# Properties predicted by machine learning

ML-r²SCANh gives BeZnS₂ (space group P4̄m2) a low-frequency dielectric constant of 7.7.
ML-r²SCAN+U and HSE06 gives Nd3Fe5O12 (space group Ia-3d) a low-frequency dielectric constant of 15.8.
ML-r²SCAN+U and HSE06 gives Fr₂AgFeCl₆ (space group Fm3̄m) a low-frequency dielectric constant of 9.2.
ML-r²SCAN gives CaMgSnF₆ (space group P3) a low-frequency dielectric constant of 22.1.
ML-r²SCAN and r²SCAN+rVV10 gives C₁₃H₁₀N₄S (space group C2/c) a low-frequency dielectric constant of 4.17.
ML-r²SCAN+U and HSE06 predicts that MgMnZr2O5N (space group P31m) has a low-frequency dielectric constant of 20.4.
ML-r²SCAN gives Na3LiCe2S6 (space group C2/m) a low-frequency dielectric constant of 17.2.
ML-r²SCAN+U, with HSE06's ε∞ gives ScNbAs₂O₈ (space group Cmcm) a low-frequency dielectric constant of 15.2.
ML-r²SCAN predicts that AgMg₂BO₄ (space group I4̄2m) has a low-frequency dielectric constant of 7.9.
ML-r²SCAN+U and HSE06 predicts that NaCrV2O7 (space group P2/c) has a low-frequency dielectric constant of 13.2.
ML-r²SCAN+U and HSE06 predicts that SrCeCrMnO6 (space group Pc) has a low-frequency dielectric constant of 24.4.
ML-r²SCAN gives GaCrO₃ (space group R32) a low-frequency dielectric constant of 13.0.
ML-r²SCAN and r²SCAN+rVV10 gives Y₂TeS₂ (space group P3̄m1) a low-frequency dielectric constant of 14.2.
ML-r²SCAN gives NaH₂AsO₄·H₂O (space group P2₁2₁2₁) a low-frequency dielectric constant of 5.42.
ML-r²SCAN predicts that Gd₄Ta₂Si₃O₁₇ (space group C2/m) has a low-frequency dielectric constant of 15.9.
ML-r²SCAN and r²SCAN+rVV10 predicts that RhSBr (space group Pnma) has a low-frequency dielectric constant of 11.0.
ML-r²SCAN and r²SCAN+rVV10 predicts that Ag₂PbO₂ (silver plumbite) (space group C2/c) has a low-frequency dielectric constant of 12.4.
ML-PBEsol+U gives CsKPuF₆ (space group P3̄1c) a low-frequency dielectric constant of 6.6.
ML-r²SCAN and HSE06 gives CdMoTeO6 (space group P-421m) a low-frequency dielectric constant of 22.0.
ML-r²SCAN+U and HSE06 predicts that CeP₂O₄Cl (space group P1̄) has a low-frequency dielectric constant of 9.3.
ML-r²SCAN predicts that Bi3O2F5 (space group Pnma) has a low-frequency dielectric constant of 36.5.
ML-r²SCAN gives Sr₂Cu₂Se₃O₁₂ (space group Aea2) a low-frequency dielectric constant of 8.6.
ML-HSE predicts that Hf₂ZrSiH₁₀C₁₅O₁₀ (space group I4̄2m) has a low-frequency dielectric constant of 5.10.
ML-r²SCAN0 gives Tb₄B₂O₉ (space group P2₁) a low-frequency dielectric constant of 12.6.